Source of all values: a machine-learned model estimating the named method's output, not calculations or measurements. Some random noise has been added.

Question: For the N_i defect sitting between the VN film and the Si(110) surface (remark: an idealized interface), what is the interface segregation energy (lowest-energy interface site minus semiconductor bulk site) in surrogate r2SCAN? Answer: -1.7 eV.
For the WC/Si(111) heterointerface hosting the Mo_i defect (remark: an idealized interface), the dopant segregation energy (best interface site relative to the semiconductor interior, negative if the interface is preferred) expected from surrogate r2SCAN is -3.0 eV.
With exchange and correlation described by surrogate r2SCAN, the interface segregation energy (referenced to the dopant inside the semiconductor, negative if the best interface site attracts it) for one As atom in place of a host Ge atom at the Ge(001) face beneath a layer of Nb3Au2 (remark: an idealized interface) is -1.50 eV.
Next is the Li (bcc)/Ge(111) heterointerface hosting one W atom in an interstitial position (remark: an idealized interface), where surrogate r2SCAN puts the interface segregation energy at -2.25 eV.
Surrogate r2SCAN | a single Sb atom replacing Si at the interface of Si(111) with an overlayer of TiN (remark: an idealized interface) | segregation energy (negative when the best interface site is more stable than a site inside the semiconductor) | about -0.6 eV
Estimated dopant segregation energy (positive if the dopant prefers the semiconductor interior to every interface site) for an interstitial Ag atom at the junction of VGe2 and Si(001) (remark: an idealized interface) (surrogate r2SCAN): -2.0 eV.
